Estimates, from a fitted model

yeah GeNaSe2 has an ML-estimated band gap of 2.2 eV
yeah Bi2S0.07Se2.93 has an ML-estimated band gap of 1.0 eV
yeah As3P3H8C4Br4O2 [Cc] has an ML-estimated band gap of 2.8 eV
yeah GaN0.96As0.04 has an ML-estimated band gap of 2.5 eV
yeah InNaO6S2 has an ML-estimated band gap of 5.3 eV
yeah Nb0.5V1.5NiSe4 has an ML-estimated band gap of 0.37 eV
yeah In0.19Ga1.81HgSe4 has an ML-estimated band gap of 1.8 eV
yeah GaMgNdO4 has an ML-estimated band gap of 5.5 eV
yeah Sb2S2.2Se0.8 has an ML-estimated band gap of 1.5 eV
yeah ScSb0.04N0.96 has an ML-estimated band gap of 1.2 eV
yeah As2In3Sb has an ML-estimated band gap of 0.01 eV
yeah Nb2Ge0.98Si0.02Te4 has an ML-estimated band gap of 0.21 eV
yeah O3Pr4S4 [#12] has an ML-estimated band gap of 1.8 eV
yeah Os0.97Mg0.03P2 has an ML-estimated band gap of 1.5 eV
yeah CsDyMn0.05Zn0.95Te3 has an ML-estimated band gap of 1.6 eV
yeah Ni3Te2Cl2 has an ML-estimated band gap of 1.0 eV